Machine-learning estimates, not calculations

Crystal & Space group & System & Theory & Result \\
\hline
anatase TiO2 & I41/amd & Ag on Ti's site next to interstitial Fe & ML-predicted HSE & complex binding energy (energy released on pairing) for Ag_Ti⁰ + Fe_i⁺³ -> (Ag_Ti–Fe_i)⁺³ 0.49 eV \\
alpha-quartz silicon dioxide & P3221 & pair made of a Li interstitial and a Cu interstitial & ML-predicted HSE & complex binding energy (energy released on pairing) for Cu_i⁺¹ + Li_i⁺¹ -> (Cu_i–Li_i)⁺² -0.99 eV \\
c-boron nitride & - & pair made of Zr substituting for B and F substituting for N & ML-estimated HSE & complex binding energy (energy released on pairing) for EF = Ev + Eg/2 0.72 eV \\
diamond cubic Si & Fd-3m & O on Si's site next to interstitial Na & ML-estimated HSE & complex binding energy (energy released on pairing) for O_Si⁰ + Na_i⁺¹ -> (O_Si–Na_i)⁺¹ 0.9 eV \\
2H-WSe2 & P63/mmc & La on W's site next to Mg on W's site & ML-HSE & complex binding energy (energy released on pairing) for p-type limit, EF = Ev 1.7 eV \\
β-gallia & - & pair made of Mo substituting for Ga and Ca substituting for Ga & ML-predicted HSE & complex binding energy (energy released on pairing) for Ca_Ga⁻¹ + Mo_Ga⁰ -> (Ca_Ga–Mo_Ga)⁻¹ 0.06 eV \\
4H-carborundum & - & pair made of Te substituting for Si and N substituting for Si & estimated HSE & complex binding energy (energy released on pairing) for N_Si⁻¹ + Te_Si⁰ -> (N_Si–Te_Si)⁻¹ 1.18 eV \\
monoclinic hafnium dioxide & - & pair made of Y substituting for Hf and S substituting for O & ML-predicted HSE & complex binding energy (energy released on pairing) for S_O⁻¹ + Y_Hf⁻¹ -> (S_O–Y_Hf)⁻² 0.11 eV \\
sapphire (aluminium oxide) & - & pair made of a Li interstitial and a Cl interstitial & estimated HSE & complex binding energy (energy released on pairing) for Cl_i⁻¹ + Li_i⁺¹ -> (Cl_i–Li_i)⁰ 0.96 eV \\
β-trisilicon tetranitride & P63/m & pair made of a Cr interstitial and a N vacancy & surrogate HSE & complex binding energy (energy released on pairing) for V_N⁻¹ + Cr_i⁰ -> (V_N–Cr_i)⁻¹ 3.47 eV \\
zincblende gallium(III) arsenide & - & pair made of Ta substituting for Ga and Si substituting for Ga & ML-estimated HSE & complex binding energy (energy released on pairing) for EF = Ev + Eg/2 -0.19 eV \\
diamond (carbon) & - & pair made of a vacancy and substitutional Ge & ML-predicted HSE & complex binding energy (energy released on pairing) for Ge_C⁰ + V_C⁻¹ -> (Ge_C–V_C)⁻¹ 6.71 eV \\
cubic yttrium(III) oxide & Ia-3 & pair made of an Y vacancy and As substituting for O & estimated HSE & complex binding energy (energy released on pairing) for As_O⁺³ + V_Y⁻³ -> (As_O–V_Y)⁰ 5.26 eV \\
hexagonal gallium(III) nitride & - & pair made of an O interstitial and Nb substituting for Ga & ML-predicted HSE & complex binding energy (energy released on pairing) for Nb_Ga⁺¹ + O_i⁻² -> (Nb_Ga–O_i)⁻¹ 1.72 eV \\
diamond-cubic germanium & Fd-3m & pair made of substitutional Mg and substitutional In & ML-HSE & complex binding energy (energy released on pairing) for n-type limit, EF = Ec -0.93 eV \\
zincblende indium(III) phosphide & F-43m & pair made of a P vacancy and Nb substituting for In & estimated HSE & complex binding energy (energy released on pairing) for EF = Ev + Eg/2 0.42 eV \\
rutile stannic oxide & P42/mnm & pair made of Y substituting for Sn and Nb substituting for Sn & ML-predicted HSE & complex binding energy (energy released on pairing) for Nb_Sn⁺¹ + Y_Sn⁰ -> (Nb_Sn–Y_Sn)⁺¹ 0.48 eV \\
zinc-blende GaP & F-43m & Nb on Ga's site next to interstitial F & ML-predicted HSE & complex binding energy (energy released on pairing) for Nb_Ga⁺² + F_i⁻¹ -> (Nb_Ga–F_i)⁺¹ 1.08 eV \\
monoclinic zirconium oxide & P21/c & pair made of a Ni interstitial and Ba substituting for Zr & surrogate HSE & complex binding energy (energy released on pairing) for n-type limit, EF = Ec 0.22 eV \\
wurtzite BeO & P63mc & Sc on Be's site next to W on Be's site & estimated HSE & complex binding energy (energy released on pairing) for Sc_Be⁺¹ + W_Be⁰ -> (Sc_Be–W_Be)⁺¹ 0.63 eV \\
hafnium orthosilicate & I41/amd & pair made of Zr substituting for Si and I substituting for O & ML-HSE & complex binding energy (energy released on pairing) for neutral defects 0.87 eV \\
2H-MoS2 & P63/mmc & Be on Mo's site next to Mg on Mo's site & estimated HSE & complex binding energy (energy released on pairing) for Be_Mo⁰ + Mg_Mo⁰ -> (Be_Mo–Mg_Mo)⁰ 1.41 eV \\
α-quartz GeO2 & P3121 & Hf on Ge's site next to Sb on Ge's site & surrogate HSE & complex binding energy (energy released on pairing) for Hf_Ge⁰ + Sb_Ge⁰ -> (Hf_Ge–Sb_Ge)⁰ 0.18 eV \\
cubic BAs & F-43m & Ga on As's site next to Lu on B's site & ML-HSE & complex binding energy (energy released on pairing) for EF = Ev + Eg/2 0.16 eV \\
cubic indium sesquioxide & - & pair made of La substituting for In and F substituting for O & ML-HSE & complex binding energy (energy released on pairing) for n-type limit, EF = Ec 0.16 eV \\
ordered Hf0.5Zr0.5O2 & Pc & pair made of Li substituting for Zr and Ge substituting for Zr, ordered alloy & ML-HSE & complex binding energy (energy released on pairing) for Ge_Zr⁰ + Li_Zr⁰ -> (Ge_Zr–Li_Zr)⁰ 0.76 eV \\
antiferrodistortive strontium titanium oxide & - & pair made of a Sr vacancy and Cd substituting for Ti & estimated HSE & complex binding energy (energy released on pairing) for n-type limit, EF = Ec -0.27 eV \\
tungstenite (tungsten disulphide) & P63/mmc & pair made of a W vacancy and Ti substituting for W & estimated HSE & complex binding energy (energy released on pairing) for neutral defects 0.81 eV \\
sphalerite zinc telluride & - & pair made of Mg substituting for Zn and C substituting for Te & estimated HSE & complex binding energy (energy released on pairing) for n-type limit, EF = Ec 0.29 eV \\
fluorite calcium difluoride & - & pair made of Cd substituting for Ca and C substituting for Ca & ML-HSE & complex binding energy (energy released on pairing) for C_Ca⁺³ + Cd_Ca⁺¹ -> (C_Ca–Cd_Ca)⁺⁴ -0.28 eV \\
wurtzite zinc(II) oxide & - & pair made of a Li interstitial and P substituting for O & ML-estimated HSE & complex binding energy (energy released on pairing) for P_O⁰ + Li_i⁺¹ -> (P_O–Li_i)⁺¹ 0.29 eV \\
wurtzite aluminium nitride & P63mc & pair made of a Cl interstitial and Sc substituting for Al & surrogate HSE & complex binding energy (energy released on pairing) for Sc_Al⁰ + Cl_i⁻¹ -> (Sc_Al–Cl_i)⁻¹ 0.69 eV \\